Output of a DFT surrogate for materials that may not exist:

crystal & symmetry & case & theory & result \\
\hline
(0001)-oriented NaZrTaCN surface & R3m, no. 160 & - & ML-r²SCAN & surface energy 0.56 J m⁻² \\
HfTi3Ga4 & P4/mmm & (110) surface & ML-r²SCAN & E_vac − EF 4.09 eV \\